Calculated results with some random noise added

Within approximate HSE06, a complex of a tantalum substitutional on hafnium and a nitrogen substitutional on oxygen in HfO$_{2}$ in No. 29 (remark: some electrons of N_O–Ta_Hf(-6) may be the host's own; N_O–Ta_Hf(-6) may not be converged; some electrons of Ta_Hf(-5) may be the host's own; Ta_Hf(-5) may not be converged) is found to have a complex binding energy (positive = bound) for ($\mathrm{N_{O}}$–$\mathrm{Ta_{Hf}}$)$^{6-}$ from $\mathrm{N_{O}}^{-}$ + $\mathrm{Ta_{Hf}}^{5-}$ of -0.52 eV.